monoclinic Na2BiTe4 (P21/c, monoclinic) / ML-HSEsol / estimated energy gap: 1.01 eV
triclinic C13H13NO3 (P-1, triclinic) / ML-DD-r2SCANH with spin-orbit coupling / estimated energy gap: 4.89 eV
Cu2MgTiO4 (Pmn21) / ML-HSE06 / estimated energy gap: 2.54 eV
monoclinic Tm2MgHfO6 (P21/c, monoclinic) / ML-HSE06 (remark: 4f levels left out) / estimated energy gap: 6.65 eV
tetragonal Na2CdSe2 (I4/mmm, tetragonal) / ML-HSE06 / estimated energy gap: 1.94 eV
tetragonal Ba2CaCrO6 (I4/m, tetragonal) / ML-DD-r2SCANH with spin-orbit coupling / estimated energy gap: 2.29 eV
monoclinic Na16In3Sn3Ge5As3P8 (P21, monoclinic) / ML-HSE06 / estimated energy gap: 1.45 eV
orthorhombic InBa2GdCu2O7 (Pmm2, orthorhombic) / ML-HSE06 / estimated energy gap: 2.42 eV
rhombohedral CsTePt2AuSe4 (R3, rhombohedral) / ML-HSE06 / estimated energy gap: 1.38 eV
Ra3In4Ga2Br18 (P21/c) / ML-HSE06 / estimated energy gap: 2.90 eV
Th5N6H2 (R-3m) / ML-HSE06 / estimated energy gap: 2.53 eV
Ca7H12Br2 (P-6) / ML-HSE06 / estimated energy gap: 4.84 eV
tetragonal La3CuN3 (P4/mmm, tetragonal) / ML-HSE06 / estimated energy gap: 0.00 eV
hexagonal Cs3RbPb2(CO3)2AtF3 (P-6m2, hexagonal) / ML-HSE06 / estimated energy gap: 3.24 eV
rhombohedral RbLi6SbO6 (R-3m, rhombohedral) / ML-HSE06 / estimated energy gap: 5.03 eV
monoclinic C14H17NO3S (P21, monoclinic) / ML-HSE06 / estimated energy gap: 4.89 eV